Estimates only: a machine-learned model predicted what each named method would give, and no value below is a calculation or measurement. Some random noise has been added.

Using surrogate r2SCAN, we find that the segregation energy per dopant atom for the C interstitial at the interface of YSe on Si(001) (remark: an idealized interface) is -1.95 eV.
With the surrogate HSE06 functional, the binding energy (drop in energy from two distant neutral defects to one neutral pair) for one Bi atom in place of a host W atom next to the Ni adatom in monolayer WSe2 works out to 2.6 eV.
Estimated binding energy (neutral pair relative to its separate neutral parts, positive if bound) for a substitutional Ga atom directly beside one Pt atom in place of a host Ge atom in Ge (surrogate HSE06): 0.1 eV.
The table lists the surrogate r2SCAN work of separation (relaxed separated slabs minus the joined interface, per unit area, with the impurity on its preferred side) for aluminium diboride-type YB2(10-11) covered first with 9.5e14 S atoms per square centimetre and then with RuAl(110) (remark: not checked against measurements) as 1.63 J/m2.
Note on the Pd_i defect where Sr meets Ge(111) (remark: an idealized interface): bulk-to-interface transfer energy (dopant energy at the best interface site minus that in the semiconductor) with surrogate r2SCAN is -2.2 eV.
Checked the surrogate HSE06 interstitial-to-cluster binding energy for a vacancy with three Sb on neighbouring lattice sites in silicon after capturing one Pt atom in an interstitial position (remark: all defects neutral) and got 2.6 eV.
We consider an interstitial Ni atom at the boundary between SiGe(110) and a film of Ti3Rh5 (remark: an idealized interface), for which the surrogate r2SCAN minimum segregation energy (interface minus semiconductor interior, at the most favourable site) is about -1.3 eV.
For a film of CuPd(110) on delafossite-type PdCoO2(01-12) with 0.62 ML of H at the interface (remark: not checked against measurements), we find the surrogate r2SCAN relaxed work of adhesion to be about 1.1 J/m².
The surrogate HSE06 functional places the neutral-pair binding energy (positive when the pair is more stable than its separate neutral parts) for the first-neighbour pair formed by the C-on-Be substitution and the In-on-Be substitution in wurtzite BeO at 0.32 eV.
As for the Ti5Si3/Ge(110) interface with one Nb atom in an interstitial position (remark: an idealized interface), the segregation energy per dopant atom with surrogate r2SCAN comes out at about -4.43 eV.
Going by surrogate HSE06, the pairwise binding energy for interstitial Hf and Cd occupying one Ge site side by side in SiGe (F-43m) (remark: all defects neutral) should be 1.91 eV.
The relaxed adhesion energy (work per area to split the interface, minimized over which surface keeps the impurity) for an overlayer of Cu3Au(111) on TiSi2(111) (C49 structure) with 8.0 atoms/nm² of S at the buried interface (remark: not checked against measurements), according to surrogate r2SCAN, is 0.60 J/m2.
We consider an extra F atom between lattice sites at the interface between TiAl3 and Si(111) (remark: an idealized interface), for which the surrogate r2SCAN interface segregation energy is -1.70 eV.
We report the surrogate HSE06 association energy (energy released on pairing, with all species neutral) for Bi occupying one Si site as a nearest neighbour of substitutional O on the N site in Si3N4 (P63/m) as about 1.7 eV.
For the Ta_i defect at the Si(001) face beneath a layer of WNi4 (remark: an idealized interface), we find the surrogate r2SCAN interface segregation energy (referenced to the dopant inside the semiconductor, negative if the best interface site attracts it) to be about -2.8 eV.
In surrogate HSE06, the pair binding energy associated with the 1NN complex of substitutional Mn on the Ge site with a single C atom replacing Si in SiGe (remark: all defects neutral) is 0.9 eV.
At the surrogate r2SCAN+rVV10 level, the relaxed work of adhesion for the NiAl(110)/N-ended Ta2N(-12-11) (ε-Fe2N structure) junction incorporating C at 0.19 monolayer coverage (remark: this method has passed no lab check, and failed one on pairs that react) is about 3.0 J/m2.
According to surrogate HSE06, the neutral-pair binding energy for the first-neighbour pair formed by the Co_i defect and substitutional Mg on the Y site in Y2O3 equals 5.5 eV.
